Surrogate-model predictions

Calculations on NbAs(103)/Sr2PdO3(101) with surrogate r2SCAN+rVV10 (remark: this method failed a lab check: work of separation) yield a work of separation of 0.8 J/m². With surrogate r2SCAN+rVV10, we obtain for Fm-3m Ir(111) on Fm-3m LaS(100) a work of separation of 2.83 J/m². With surrogate r2SCAN+rVV10, we obtain for Mo3Ga(111)/RbLuO2(0001) (remark: this method failed a lab check: work of separation) a work of separation of 0.52 J/m². With surrogate r2SCAN+rVV10, we obtain for Ni3B(001)/HfN(100) a work of separation of 3.29 J/m². Calculations on ZrSi(010)/Sb2S3(100) with surrogate r2SCAN+rVV10 (remark: this method failed a lab check: work of separation) yield a work of separation of 1.08 J/m². Calculations on Lu(10-10)/Gd2BiO2(101) with surrogate r2SCAN+rVV10 yield a work of separation of 2.5 J/m². Calculations on I41md NbP(001) on P63/mmc MoSe2(0001) with surrogate r2SCAN+rVV10 (remark: this method failed a lab check: work of separation) yield a work of separation of 1.63 J/m². With surrogate r2SCAN+rVV10, we obtain for LiPb(11-20)/ZrSi2(001) a work of separation of 1.32 J/m². With surrogate r2SCAN+rVV10, we obtain for P-3m1 SrMg2Sb2(0001) on P-3m1 Li2CeP2(0001) a work of separation of 0.64 J/m². Calculations on NbTe2(10-1)/TaC(100) with surrogate r2SCAN+rVV10 yield a work of separation of 0.72 J/m². With surrogate r2SCAN+rVV10, we obtain for Rh(111)/YAlO3(110) (remark: this method failed a lab check: work of separation) a work of separation of 1.36 J/m². With surrogate r2SCAN+rVV10, we obtain for Ta(110)/Zr5Si3(10-11) a work of separation of 3.71 J/m².